Estimated by a model fitted to DFT

At the ML-estimated r2SCAN+rVV10 level, Na (110) on Li2O (111) (remark: this method failed a lab check: a work of adhesion's change between two substrates) shows an interfacial work of separation of 0.24 J m⁻². According to ML-estimated r2SCAN+rVV10, Pnma CaSc2O4(100) on I41/amd NbBO4(100) has an interfacial work of separation of 1.22 J m⁻². At the ML-estimated r2SCAN+rVV10 level, a film of Au (111) on Bi (01-12) shows an interfacial work of separation of 1.37 J m⁻². At the ML-estimated r2SCAN+rVV10 level, a film of TiAl3 (001) on Ba3SiO5 (110) (remark: this method failed a lab check: work of separation) shows an interfacial work of separation of 1.68 J m⁻². At the ML-estimated r2SCAN+rVV10 level, a film of BaMg2P2 (0001) on Er2O2Se (01-11) shows an interfacial work of separation of 0.89 J m⁻². At the ML-estimated r2SCAN+rVV10 level, a film of Gd2BiO2 (001) on ZnAs2 (100) (remark: this method failed a lab check: work of separation) shows an interfacial work of separation of 1.44 J m⁻². At the ML-estimated r2SCAN+rVV10 level, a film of ZrB2 (10-11) on ZrC (100) shows an interfacial work of separation of 2.69 J m⁻². At the ML-estimated r2SCAN+rVV10 level, P213 RhSi(111) on Pm-3m TmIn3(111) shows an interfacial work of separation of 3.02 J m⁻².